AsOF3 (#1) was studied in ML-r2SCAN and r2SCAN+rVV10, where its electronic permittivity equals 2.27.

Within ML-HSE, La_Ca in Ca2AgBiS4 (#42) (remark: further charges may be stable) is found to have a transition level above valence band (+1/0) of 1.28 eV.

amorphous La46B36Cu18 oxide was studied in ML-r2SCAN+rVV10 (remark: a learned potential made the glass), where its Young's modulus equals 71 GPa.

V_Cd in HfCd2SnO6 (#107) (growth conditions giving the lowest defect formation energy) was studied in ML-r2SCAN with HSE06 band edges (remark: further charges may be stable), where its formation energy with Fermi level in mid gap equals 2.73 eV.